Estimates, from a fitted model

Columns: ML-estimated elastic constant C11 [GPa]; ML-estimated thermal conductivity κ [W/(cm K)]; ML-estimated volume per atom V₀ [Å³]; ML-estimated melting point [K]; ML-estimated Debye temperature θ_D [K]
TbV0.9Si0.1O4 is 238 0.067 13.41 2019 427
ScLi4Ta12 is 206 0.19 17.93 1882 261
Co4S9Ta2 is 59 0.031 17.31 1401 290
Al0.64Sc0.36N is 307 0.12 11.22 2312 746
Fe2Pd is 190 0.63 13.32 1533 347
Cl2Ge2O3 is 53 0.029 20.3 621 230
Sr0.85Ca0.15Cl2 is 64 0.013 27.8 1045 241
Na2SeBr6 is 22.9 0.0060 29.9 677 150
Ba3SeS2 is 84 0.035 33.5 2128 229
FePO3 is 179 0.038 11.43 1253 490
PbCu2O4 is 199 0.028 11.52 1220 305
KAg0.75Rb0.25SO4 is 56 0.009 15.38 871 276
Y0.4Li0.6 is 37.3 0.25 25.9 776 259
Ti0.0528Al0.8Co6.32W0.8272 is 273 0.20 11.58 1536 451
CsRbBr2 is 33.0 0.009 40.7 889 138
GdIO is 104 0.027 24.6 1767 199